| formula | space group | functional | predicted band gap [eV] |
|---|---|---|---|
| Na₂Mg(SO₄)₂·16H₂O | No. 2 | ML-HSE06 | 6.95 |